Estimates, from a fitted model

For each compound: ML-estimated lattice constant a [ångströms]; ML-estimated volume per atom [Å³]; ML-estimated Debye temperature [kelvin]; ML-estimated modulus of rigidity [GPa]; ML-estimated thermal conductivity [W/(cm K)]
tetragonal BaTa0.97Sb0.03O2N (#140) is 5.01 14.12 422 112 0.0340
rhombohedral CuAl0.8Cr0.2O2 (#166) is 3.14 10.37 564 78 0.0477
tetragonal Eu3Ge16Ni4 (#139) is 5.90 18.37 290 43.0 0.148
hexagonal Y0.97Gd0.03MgTl (#189) is 7.9 25.1 272 39.3 0.0205
trigonal ZnLiNdAs2 (#164) is 4.26 20.8 315 42.5 0.0286
tetragonal ReN0.6P0.4Cl4 (#79) is 11.0 25.0 150 7.9 0.0147
hexagonal Nb2Cr3Al (#194) is 4.89 14.43 468 87 0.090
cubic Cu0.53Fe0.54Cr2.05Te0.06Se3.94 (#227) is 10.2 19.91 270 30.8 0.0185
hexagonal NaCa0.08Sr0.92As (#189) is 8.6 27.0 280 26.0 0.0147
tetragonal Pr0.05Sm0.95Mn2Ge2 (#139) is 4.10 18.16 342 57 0.0286
tetragonal NiNa5SeO2 (#123) is 4.62 19.58 307 17.9 0.0235
BaSrMgWO6 (Fm-3m) is 7.2 12.92 438 79 0.0295
hexagonal Ca3P12Ru4 (#194) is 7.9 16.86 454 69 0.060
tetragonal HfAgB2 (#123) is 3.16 11.97 459 112 0.409
hexagonal Ca5P3 (#193) is 8.6 25.6 374 30.2 0.0260
tetragonal Mg2F2Fe2OS2 (#139) is 3.83 13.58 393 44.5 0.0330
cubic Ag1.8Mn0.2FeSi (#225) is 7.7 14.81 288 45.5 0.106
tetragonal Mg3MnTm2 (#123) is 5.86 23.6 259 29.1 0.117
tetragonal ZnSrAsF (#129) is 4.11 19.32 324 34.1 0.0231
cubic CoNa3C2FO6 (#203) is 9.8 11.44 456 28.6 0.0167
hexagonal TlNiCe (#189) is 7.8 21.6 190 29.5 0.0210
PrCl0.94I0.06O (P4/nmm) is 4.26 18.99 305 40.0 0.0239
cubic AuLi2Se (#216) is 6.19 16.76 213 21.2 0.098
cubic Mg3Ag12Si4 (#220) is 10.3 16.96 257 36.1 0.284